RbLi2Sb (space group Fm-3m) by ML-r2SCAN meta-GGA => phonon free energy at 298 K -30 meV atom⁻¹
SrCa2V4ZnO14 (space group P-1) by ML-r2SCAN meta-GGA => phonon free energy at 298 K 41 meV atom⁻¹
Ca3Hf2Ta2O12 (space group Cmc21) by ML-r2SCAN meta-GGA => phonon free energy at 298 K 34 meV atom⁻¹
Ca2(TeS3)F2 (space group Pnma) by ML-r2SCAN meta-GGA => phonon free energy at 298 K -7 meV atom⁻¹